Approximate values from a learned model for real and hypothetical materials (not simulated directly).

* cubic CuO (space group Fm$\bar{3}$m), O self-interstitial ($\mathrm{O_{i}}$): an ML model of the study of a defect (r2SCAN, against HSE06's band edges) (remark: further charges may be stable) defect's formation energy in mid-gap, under the growth that favours it 2.43 eV
* tetragonal Ni$_3$CdZn$_2$Al$_{12}$ (space group I4$_1$/amd): ML-DFT (r2SCAN) bulk modulus 102 GPa
* orthorhombic CaMgMnO$_4$ (space group Pmc2$_1$): ML-DFT (r2SCAN) predicted band gap 1.67 eV
* monoclinic Ag$_2$HgSiTe$_2$O$_2$ (space group C2), Fe at the Ag position ($\mathrm{Fe_{Ag}}$), in the growth that favours it most: ML-r2SCAN with HSE06 band edges (remark: further charges may be stable) formation energy with Fermi level in mid gap 1.12 eV
* monoclinic ZrTeO$_4$ (space group P2$_1$/m): ML-r2SCAN+rVV10 bulk modulus 67 GPa
* CaMo2O5(SeO3)2 (space group P-1), (100) surface: ML-r2SCAN+rVV10 surface energy 0.35 J/m²
* Fm$\bar{3}$m calcium sulfide (100)/Cmcm strontium pyrotantalate (010) junction, fit 2: ML-r2SCAN+rVV10 (remark: this method failed a lab check) work of separation 0.62 J/m²
* P4/mmm CuAu (001)/Fm$\bar{3}$m germanium telluride (111) junction: ML-r2SCAN+rVV10 (remark: this method failed a lab check) work of separation 1.91 J/m²